Estimates, from a fitted model

Columns: ML-estimated volume per atom [Å³]; ML-estimated Debye temperature [K]; ML-estimated thermal conductivity [W m⁻¹ K⁻¹]; ML-estimated fusion temperature [kelvins]
BeNiC4S4N4 | 18.12 262 3.4 694
Ho2Na5Si3O6F11 | 12.61 417 1.4 1263
CaLa2CF2 | 20.1 310 9 1624
Mn3NiS | 13.62 353 5.8 1293
Tl3K2Sb3S7 | 28.0 154 0.70 761
Ba3FeS4F | 25.4 251 1.1 1552
LaHf2Ir2 | 21.4 177 15 2112
Ce10Al5F4 | 24.3 239 5.1 1465
AgHg2Au | 19.08 122 71 693
Pccn KH4C6ClO | 12.59 256 1.8 556
Li3AgN3O | 10.86 371 2.2 759
Rb2ZrGe3O10 | 15.70 401 2.0 1544
Cd0.56Fe6.44Se8 | 19.84 197 1.9 1112
Mg10Ni3Ge7 | 17.91 397 29 1099
K3SeClO4 | 20.1 242 1.2 931
SrAs2H12CCl2O11 | 11.34 303 0.9 580
Li6ZnS4 | 16.17 482 4.3 1437
Li6Mo2ClO7F3 | 13.05 362 2.0 964
GdNiPd | 17.19 246 16 1474
Al2Te | 26.1 266 23 1176
C2/c LiGaB2O5 | 9.64 570 4.8 1237
I3H4FO | 20.4 138 0.9 349
FeI6P5Cl5Br5 | 33.3 117 0.78 378
La2PBr2 | 30.6 188 10 1391